Estimated by a model fitted to DFT

cubic ZrO2(110) covered by LaMg2(110) by ML-predicted r2SCAN+rVV10 (remark: this method failed a lab check: work of separation) -> work of separation 2 J/m^2
P6/mmm CoSn(10-10) on Cmcm Ca3VN3(001) by ML-predicted r2SCAN+rVV10 (remark: this method failed a lab check: work of separation) -> work of separation 2 J/m^2
Cu2MgSiSe4(110) covered by ThSiO4(110) by ML-predicted r2SCAN+rVV10 -> work of separation 0.8 J/m^2
Ni3Se2(01-12) covered by PtCoO2(01-12) by ML-predicted r2SCAN+rVV10 -> work of separation 1.3 J/m^2
Ta3B2(110) covered by V(100) by ML-predicted r2SCAN+rVV10 -> work of separation 5.3 J/m^2
Hf3Si2(110) covered by WC(10-11) by ML-predicted r2SCAN+rVV10 -> work of separation 4.4 J/m^2
Fd-3m MgIn2S4(100) on I4/mmm Sr4As2O(001) by ML-predicted r2SCAN+rVV10 -> work of separation 1 J/m^2
CsAu(110) covered by Mo2GaC(0001) by ML-predicted r2SCAN+rVV10 (remark: this method failed a lab check: work of separation) -> work of separation 1.3 J/m^2